Surrogate-model predictions for possibly hypothetical materials (not simulated directly)

At the ML-r2SCAN level, amorphous Al<sub>0.43</sub>Si<sub>0.4</sub>Y<sub>0.17</sub>O<sub>1.7</sub> (remark: a learned potential made the glass) shows a ΔE<sub>f</sub> of -3.16 eV per atom. At the ML-r²SCAN+D3 level, amorphous As26Si33S35Se6 (remark: a learned potential made the glass) shows a ΔE<sub>f</sub> of -0.29 eV per atom. According to ML-r2SCAN, amorphous Si<sub>0.8</sub>Sr<sub>0.2</sub>O<sub>x</sub> (remark: a learned potential made the glass) has a ΔE<sub>f</sub> of -3.00 eV per atom. At the ML-r²SCAN+D3 level, amorphous Si<sub>0.34</sub>Te<sub>0.31</sub>Ge<sub>0.19</sub>S<sub>0.11</sub>Sb<sub>0.05</sub> (remark: a learned potential made the glass) shows a ΔE<sub>f</sub> of -0.01 eV per atom.